Machine-learning estimates, not calculations

Compound  Method  Remark  Work of separation [J/m²]
Mg(0001) on top of SrWO₄(101)  ML-r2SCAN+rVV10  this method failed a lab check: work of separation  0.5
Cmcm ZrSi(001) on Im-3m Ta(100)  ML-r2SCAN+rVV10  -  3.4
Rh₂P(111) on top of Ca₄As₂O(101)  ML-r2SCAN+rVV10  this method failed a lab check: work of separation  1.5
PdSb₂(110) on top of TbNiSb(110)  ML-r2SCAN+rVV10  this method failed a lab check: work of separation  1.9
P63/mmc Zr2InN(10-10) on P6/mmm ScB2(10-11)  ML-r2SCAN+rVV10  -  1.7
LiPd(0001) on top of ScF₃(100)  ML-r2SCAN+rVV10  this method failed a lab check: work of separation  1.1
ScRh₃(110) on top of Pt₃Si(111̄)  ML-r2SCAN+rVV10  -  3.8
TiIr₃(100) on top of HgCdTe₂(100) [zincblende (110)]  ML-r2SCAN+rVV10  this method failed a lab check: work of separation  2.6
Fm-3m BaF2(110) on Fm-3m CeO2(110)  ML-r2SCAN+rVV10  -  0.8
TaO₂(101) on top of MgMoN₂(0001)  ML-r2SCAN+rVV10  this method failed a lab check: work of separation  1.9
Fddd RuAl2(001) on Fm-3m Rb2S(111)  ML-r2SCAN+rVV10  -  0.4
NbAs(101) on top of In(110)  ML-r2SCAN+rVV10  -  1.9
NiSb₂(010) on top of InS(101)  ML-r2SCAN+rVV10  this method failed a lab check: work of separation  0.6
Pm-3m TbHg(110) on P-3m1 Ho2O2Se(01-11)  ML-r2SCAN+rVV10  this method failed a lab check: work of separation  1.7
ZrW₂(110) on top of LiBr(110)  ML-r2SCAN+rVV10  this method failed a lab check: work of separation  1
Pb₂OClF(010) on top of FeP₂(101)  ML-r2SCAN+rVV10  -  0.7
TaNi₂(001) on top of WN(0001)  ML-r2SCAN+rVV10  -  5.7
NaF(001) (rock salt type)–Sr(111) interface  ML-r2SCAN+rVV10  this method failed a lab check: a work of adhesion's change between two substrates  0.3
TaN(101̄0) [P6̄m2] on top of As(0001)  ML-r2SCAN+rVV10  -  0.5
BaNbO₃(100) on top of NbO(110)  ML-r2SCAN+rVV10  -  1.8
CuMnAs(100) on top of Nb₂₁S₈(110)  ML-r2SCAN+rVV10  -  2.9
ScB₂(101̄1) on top of Si₃Ge(112) [diamond structure (110)]  ML-r2SCAN+rVV10  this method failed a lab check: work of separation  2.5
P-3m1 Ge2Sb2Te5(0001) on C2/m Ga4GeO8(20-1)  ML-r2SCAN+rVV10  -  0.3
BaAgSb(101̄0) on top of Rb₂PtCl₆(110)  ML-r2SCAN+rVV10  -  1.1